Estimates for ideal, clean interfaces

P-4m2 InGaP2(100) [zincblende (110)] on P31c Ge3N4(10-10) by ML-estimated r2SCAN+rVV10 -> work of separation 2.07 J/m²
Os (0001)/α-cristobalite-structured SiO₂ (001) by ML-estimated r2SCAN+rVV10 (remark: this method failed a lab check: a work of adhesion's change between two substrates) -> work of separation 2.03 J/m²
In (101)/MgTiO₃ (0001) by ML-estimated r2SCAN+rVV10 (remark: this method failed a lab check: a work of adhesion's change between two substrates) -> work of separation 0.58 J/m²
Ti₃AlN (100)/PdP₂O₆ (010) by ML-estimated r2SCAN+rVV10 (remark: this method failed a lab check: work of separation) -> work of separation 1.64 J/m²
P6/mmm YSi2(11-20) on P-421m BaS3(001) by ML-estimated r2SCAN+rVV10 (remark: this method failed a lab check: work of separation) -> work of separation 0.97 J/m²
Mo₅Si₃ (100)/MnF₂ (100) by ML-estimated r2SCAN+rVV10 (remark: this method failed a lab check: work of separation) -> work of separation 1.21 J/m²
NbSi₂ (101̄0)/Ir₃Si (101) by ML-estimated r2SCAN+rVV10 -> work of separation 4.26 J/m²
Pb (100)/WSi₂ (101) by ML-estimated r2SCAN+rVV10 -> work of separation 1.44 J/m²
P63/mmc Ti2AlN(10-10) on R-3m PtTe(0001) by ML-estimated r2SCAN+rVV10 -> work of separation 1.09 J/m²
Zn(0001) on MoB(112) (α-MoB structure) by ML-estimated r2SCAN+rVV10 (remark: this method has passed no lab check, and failed one on pairs that react) -> work of separation 2.42 J/m²
P6222 TaGe2(0001) on I4/mmm MoSi2(101) by ML-estimated r2SCAN+rVV10 -> work of separation 2.96 J/m²
Pnma IrGe(011) on F-43m NbRuSb(110) by ML-estimated r2SCAN+rVV10 (remark: this method failed a lab check: work of separation) -> work of separation 2.78 J/m²
Ti₅Te₄ (110)/BaGeF₆ (101̄0) by ML-estimated r2SCAN+rVV10 (remark: this method failed a lab check: work of separation) -> work of separation 0.41 J/m²
Y₃GaO₆ (110)/tetragonal ZrO₂ (100) by ML-estimated r2SCAN+rVV10 -> work of separation 2.12 J/m²
Pt (111)/MgAl₂O₄ (111) by ML-estimated r2SCAN+rVV10 (remark: this method failed a lab check: work of separation) -> work of separation 2.37 J/m²
P4/mbm Nb3Si2(110) on I4/mcm W5Si3(101) by ML-estimated r2SCAN+rVV10 -> work of separation 5.08 J/m²
MgAg (110)/Pd (110) by ML-estimated r2SCAN+rVV10 -> work of separation 3.56 J/m²
Fm-3m Ca(100) on I4/mmm Na2HgO2(001) by ML-estimated r2SCAN+rVV10 (remark: this method failed a lab check: work of separation) -> work of separation 0.94 J/m²
Pm-3m FeRh(110) on Cmcm NiB(010) by ML-estimated r2SCAN+rVV10 -> work of separation 3.58 J/m²
Pt (110)/Cu (110) by ML-estimated r2SCAN+rVV10 -> work of separation 4.03 J/m²
NiSb₂ (010)/NbAs (001) by ML-estimated r2SCAN+rVV10 -> work of separation 2.7 J/m²
TaSi₂ (0001)/Mg₃Sb₂ (0001) by ML-estimated r2SCAN+rVV10 (remark: this method failed a lab check: work of separation) -> work of separation 1.89 J/m²
Zn(0001) on TiSi(210) (FeB structure) by ML-estimated r2SCAN+rVV10 (remark: this method has passed no lab check, and failed one on pairs that react) -> work of separation 1.91 J/m²
ZrS (001)/AcH₂ (111) by ML-estimated r2SCAN+rVV10 -> work of separation 1.05 J/m²
ScGe (010)/LaCuO₂ (011̄2) by ML-estimated r2SCAN+rVV10 (remark: this method failed a lab check: work of separation) -> work of separation 1.61 J/m²
I4/mcm V5Si3(101) on Pm-3m VIr3(111) by ML-estimated r2SCAN+rVV10 -> work of separation 5.13 J/m²
β-W (100)/PtAl (111) by ML-estimated r2SCAN+rVV10 -> work of separation 4.68 J/m²
FeNi (101)/fcc Co (110) by ML-estimated r2SCAN+rVV10 -> work of separation 4.51 J/m²
Ce (111)/RhSi (001) by ML-estimated r2SCAN+rVV10 (remark: this method has passed no lab check, and failed one on pairs that react) -> work of separation 3.08 J/m²
Al (100)/Y₃GaO₆ (110) by ML-estimated r2SCAN+rVV10 (remark: this method failed a lab check: work of separation) -> work of separation 1.03 J/m²
NdMg₂ (110)/Pt (100) by ML-estimated r2SCAN+rVV10 -> work of separation 4.54 J/m²
CuZn (110)/MgB-terminated MgB₂ (101̄4) by ML-estimated r2SCAN+rVV10 (remark: this method has passed no lab check, and failed one on pairs that react) -> work of separation 2.25 J/m²